hafnium in P6_3/mmc, isolated Ni solute atom; ML-DFT (r2SCAN); dissolution energy from the elemental solute: 0.69 eV
C17H13ClN2O in P-1; ML-r2SCAN+rVV10; hole effective mass mh*: 8.4 m_0
La2Mo2C3 in P2_1/c; ML-DFT (r2SCAN); rigidity modulus: 62 GPa
Si30.7Y6.8Al2.4O30.1N30.1 glass; ML-r2SCAN with HSE06's shift (remark: a learned potential made the glass; this method failed a lab check); estimated Tauc bandgap Eg: 4.75 eV
InPd4Ga3 in R-3m; ML-DFT (r2SCAN); rigidity modulus: 33.4 GPa
amorphous Si52Mg38Al10 oxide; an ML model of a learned potential; mass density (ρ): 2.55 g cm⁻³
RuAl(110) on Ta-ended Ta2AlC(0001) (211 MAX structure); ML-r2SCAN+rVV10 (remark: this method failed a lab check); interface separation energy: 5.36 J/m²
Ti-terminated Ti2AlC(0001)–Os(0001) interface; ML-r2SCAN+rVV10 (remark: this method failed a lab check); interface separation energy: 6.13 J/m²